Estimates, from a fitted model

For each compound: ML-estimated band gap [electron-volts]; ML-estimated average volume per atom [Å³ per atom]; ML-estimated thermal conductivity [W/(m K)]; ML-estimated linear thermal expansivity [ppm/°C]
Sn0.2Ge0.8Se is 1.01 24.1 0.80 14
barium sodium praseodymium oxide BaNaPrO3 is 4.43 16.98 1.52 15
terbium aluminum vanadium oxide Tb0.01Al0.99VO4 is 3.33 11.72 4.25 6.1
BaCo(SeO3)2 is 3.42 15.34 1.60 17
SrNi2B2O6 is 3.63 10.78 3.95 11
V1.92As0.08O5 is 2.11 12.80 3.55 15
silver rubidium chloride Ag0.9Rb0.1Cl is 2.96 23.2 0.318 31
K4P2PdS8 is 1.99 26.3 1.10 30
RbH2(BrO3)3 is 5.15 14.86 1.00 50
Ce3Sb4Pt3 is 0.17 23.8 1.72 13
Ba0.7Sr0.3O3Ru is 0.24 13.12 1.77 12
PbSe0.46S0.54 is 0.29 27.3 1.45 20
PBi(SeO4)2 is 3.85 13.90 1.36 15
AgSeO4 is 1.20 13.92 3.28 19
ReNCl is 1.52 16.27 18.1 13
holmium cobalt iron oxide Ho0.8Co0.2FeO3 is 1.71 11.31 3.81 9